Nb4P3N (P6_3/mmc), neutral v_N center, N-rich by ML-r2SCAN → defect formation energy 2.71 eV
TlMn4O10 (C2/m), neutral v_O center, O-rich by ML-r²SCAN+U → defect formation energy 1.25 eV
ZrTa3Sb6 (P2_1/m), neutral v_Sb center, Sb-rich by ML-r2SCAN → defect formation energy 1.58 eV
Mg2Rh5PtB2 (P4/mbm), neutral v_Rh center, Rh-rich by ML-r2SCAN → defect formation energy 1.70 eV
SrNdAlGeO6 (P4_2/m), neutral v_O center, O-rich by ML-HSE06 → defect formation energy 5.27 eV
Ba5Mo3S11 (Aem2), neutral v_Mo center, Mo-rich by ML-r2SCAN → defect formation energy 3.00 eV
MgMoO4 (P2/c), neutral O vacancy, O-rich by ML-r2SCAN → defect formation energy 4.44 eV
Re2IrB6 (P-6m2), neutral v_Ir center, Ir-rich by ML-r2SCAN → defect formation energy 3.06 eV
dibarium germanate (P2_1/c), neutral v_O center, O-rich by ML-r2SCAN → defect formation energy 3.88 eV
gallium monosulfide (P6_3/mmc), neutral v_Ga center, Ga-rich by ML-r²SCAN+rVV10 → defect formation energy 3.33 eV
Cr5Ge (P-3m1), neutral v_Ge center, Ge-rich by ML-r2SCAN → defect formation energy 2.55 eV
HoMoO4Cl (C2/m), neutral v_Ho center, Ho-rich by ML-r2SCAN → defect formation energy 14.11 eV